Estimates from a network trained on simulations for possibly hypothetical materials (not simulated directly):

With ML-r2SCAN+U+rVV10, we obtain for the Ag2SnF8(31-2) surface (space group C2/m, no. 12) a γ_surf of 0.39 J/m².
With ML-r2SCAN+rVV10, we obtain for Ga(010) on B-ended NbB2(0001) (aluminium diboride structure) (remark: this method failed a lab check) an ideal work of separation of 2.37 J/m².
With ML-r2SCAN+rVV10 with HSE06 band edges, we obtain for monolayer MoSSe (Se side down) on Cd(10-10) (remark: this method failed a lab check) a Schottky barrier to the conduction band of 0.68 eV.
With ML-DFT-r2SCAN, we obtain for V_S^× in Ni2CoS4 (space group Fd-3m, no. 227) (S-rich) a formation energy of 1.97 eV.
With ML-DFT-r2SCAN, we obtain for nickel containing dissolved iridium at 650 kelvin a free energy of grain boundary segregation of -0.21 eV.
With an ML model of a learned potential, we obtain for amorphous Sc2O3-La2O3-TiO2-SiO2 (molar ratio 39.5:21.8:27.4:11.3) a density ρ of 4.61 g/cm^3.
With ML-DFT-r2SCAN, we obtain for Ag/Y site exchange in Y2In3NiAg2 (space group F-43m, no. 216) (charge: 0) an energy cost of swapping two nearby atoms of 1.50 eV.
With ML-DFT-r2SCAN, we obtain for the Ni2Si(102) surface (space group P4/nmm, no. 129) a γ_surf of 1.94 J/m².
Calculations on TcO2 (space group P21/c) with ML-r2SCAN and HSE06 yield a high-frequency dielectric constant of 9.2.
Calculations on amorphous Bi44Ge42Te14 oxide with ML-r2SCAN+rVV10 (remark: a learned potential made the glass) yield a Young's modulus (Y) of 50.7 GPa.
With ML-r2SCAN+rVV10, we obtain for the (01-18) surface of Sc2SnI2 (space group R-3m) a γ_surf of 0.39 J/m².
Calculations on Mg2FeCo6 (space group P21/m) with ML-DFT-r2SCAN yield a G-modulus of 59 GPa.
With ML-r2SCAN+rVV10, we obtain for the Sc (0001)–SrO-terminated SrTiO3 (001) (cubic perovskite structure) interface (remark: this method failed a lab check) an ideal work of separation of 1.67 J/m².
Calculations on a-Ta0.6La0.4O2.1 deposited on SiGe with ML-r2SCAN with hybrid band edges (remark: a learned potential made the glass; this method failed a lab check) yield a conduction band offset (Ta0.6La0.4O2.1 relative to SiGe) of 1.70 eV.
With ML-r2SCAN+U, we obtain for V4SiAgO12 (space group P-1) a bulk modulus B of 58 GPa.
With ML-DFT-r2SCAN, we obtain for CaNb2N4 (space group Cc, no. 9) a hole effective mass of 1.87 mₑ.
Calculations on HfSe3 (space group P2_1/m, no. 11) with ML-r2SCAN+rVV10 yield an average electron effective mass of 0.37 mₑ.
With ML-HSE06+D3, we obtain for InAl3Sb4 (space group P-43m, no. 215) an estimated E_gap of 1.48 eV.
Calculations on cubic SrTiO3 (110) on top of orthorhombic Li2PdO2 (001) with ML-r2SCAN+rVV10 (remark: this method failed a lab check) yield an ideal work of separation of 0.86 J/m².
Calculations on the GeSe(131) surface (space group Cmcm, no. 63) (from the bulk band edges) with ML-r2SCAN+rVV10 yield an ionization potential of 4.77 eV.
With ML-r2SCAN with HSE06 band edges, we obtain for C on O's site in Ga4GeO8 (space group C2/m) (remark: further charges may be stable) a (0/−1) thermodynamic transition level above the valence band edge of 3.02 eV.
Calculations on the Y6Ti3VGe6(0001) surface (space group P312, no. 149) with ML-DFT-r2SCAN yield a γ_surf of 1.35 J/m².
With ML-DFT-r2SCAN, we obtain for AgGePS (space group R3m, no. 160) (calculated at 300 K) an isotopically pure lattice thermal conductivity of 3.6 W m⁻¹ K⁻¹.
With ML-HSE06 with spin–orbit coupling, we obtain for the junction between Si1−xGex (x = 0.75) and ZnxCd1−xS (x = 0.625), pseudomorphic on Ge(110) (remark: this method failed a lab check) a valence band offset (Si0.25Ge0.75 relative to Zn0.625Cd0.375S) of 1.91 eV.